Approximate values: calculated results with some random noise added.

In the approximate HSE06 description of Mn migration by the interstitial mechanism in AlAs (F-43m, zinc-blende, charge +2, unpaired electrons: 5), the migration energy (Em) for three-dimensional transport is about 1.3 eV.
Using approximate HSE06, we find that the migration energy (Em) for three-dimensional transport for Zr interstitial migration in BN (F-43m, zinc-blende, q = +2) is about 3.72 eV.
We report the approximate HSE06 2D migration barrier in the (0 0 1) plane for C interstitial migration in InGaAs2 (P-4m2, ordered zinc-blende, q = +2) as about 1.38 eV.
Approximate r2SCAN predicts the migration energy (Em) for three-dimensional transport for H migration by the interstitial mechanism in YOF (R-3m, rhombohedral, charge -1) to be about 1.0 eV.
Property: migration energy (Em) for three-dimensional transport; system: As migration by the interstitial mechanism in BN (F-43m, zinc-blende, charge -1); approximate HSE06 value: about 7.24 eV.
Approximate HSE06 predicts the 2D migration barrier in the (0 0 1) plane for Ru interstitial migration in GaN (P63mc, wurtzite, q = +2) (remark: At the highest saddle the closed shell isn't the lowest electronic state; If the spin changes on the way, to 2 unpaired electrons, the barrier in r2SCAN could be as low as 2.25 eV; If the spin changes on the way, to 2 unpaired electrons, the barrier in HSE06 could be as low as 2.46 eV) to be 2.68 eV.
In this work, the 2D migration barrier in the (0 0 1) plane for Se migration by the vacancy mechanism in InGaAs2 (P-4m2, ordered zinc-blende, on As's site, paired with a vacancy of As, charge +2) (remark: The guest and the vacancy have formal charges of one sign, so they may repel, and be kept together only by the definition) at the approximate r2SCAN level is about 2.5 eV.
With the approximate HSE06 functional, the migration energy (Em) for three-dimensional transport for vacancy-mediated Bi diffusion on the Si sublattice in Si (Fd-3m, diamond-cubic, q = +1) (remark: r2SCAN's barrier changed by -0.30 eV from the smaller supercell to the larger, so it may not be converged in the cell's size; In r2SCAN, at the lowest form, the triplet lies only +0.11 eV from the closed shell before it relaxes, and it has a path only in the smaller cell) works out to about 2.31 eV.
With exchange and correlation described by approximate HSE06, the ΔEm ([0 1 0] direction) for Mg interstitial migration in YF3 (Pnma, orthorhombic, q = +2) is about 1.40 eV.
The ΔEm ([0 0 1] direction) obtained with approximate r2SCAN for Zr interstitial migration in GeO2 (P3121, α-quartz, q = +4) is about 1.00 eV.
Evaluating the ΔEm ([0 1 0] direction) for Ge interstitial migration in Al2O3 (C2/m, θ-phase, q = 0) with approximate r2SCAN gives about 0.25 eV.
Q: What is the approximate r2SCAN migration energy (Em) for three-dimensional transport for vacancy-mediated F diffusion on the O sublattice in LaAlO3 (R-3c, rhombohedral, q = +1) (remark: At the highest saddle the closed shell isn't the lowest electronic state)? A: about 3.4 eV.
Approximate r2SCAN 2D migration barrier in the (0 0 1) plane for H interstitial migration in MoS2 (P63/mmc, bulk 2H, q = +1): 0.3 eV.
As for vacancy-mediated In diffusion on the Hf sublattice in HfO2 (P21/c, monoclinic, q = -5) (remark: The guest and the vacancy have formal charges of one sign, so they may repel, and be kept together only by the definition), the ΔEm ([0 0 1] direction) with approximate r2SCAN comes out at 3.7 eV.
The predicted migration energy (Em) for three-dimensional transport for Zn interstitial migration in GaP (F-43m, zinc-blende, q = 0), using approximate HSE06, is 1.36 eV.
In approximate r2SCAN, the ΔEm ([0 1 0] direction) associated with Co migration by the interstitial mechanism in YF3 (Pnma, orthorhombic, charge 0, unpaired electrons: 1) is about 0.12 eV.
Turning to Mn migration by the interstitial mechanism in MgO (Fm-3m, rock-salt, charge +2, unpaired electrons: 5), the approximate HSE06 migration energy (Em) for three-dimensional transport amounts to about 0.5 eV.
